Machine-learning estimates, not calculations

Calculations on interstitial vanadium next to interstitial potassium in cuprite (red copper oxide) with ML-predicted DFT-HSE06 yield a binding energy (positive if they attract) (between neutral defects) of 0.87 eV. With surrogate DFT-HSE06, we obtain for the manganese-arsenic pair (Mn<sub>i</sub>–As<sub>Zr</sub>) in monoclinic zirconium(IV) oxide (remark: shallow levels aren't counted) a transition level above valence band (-3/-4) of 5.2 eV. With ML-predicted DFT-r2SCAN, we obtain for Sn migration by the interstitial mechanism in YF3 (Pnma) (orthorhombic, charge +4) a migration barrier of 2.18 eV. With ML-estimated DFT-HSE06, we obtain for F on O's site next to Sc on Al's site in alpha-Al2O3 (R-3c) a binding energy (positive if they attract) (F_O(-1) + Sc_Al(0) → F_O–Sc_Al(-1)) of 1.28 eV.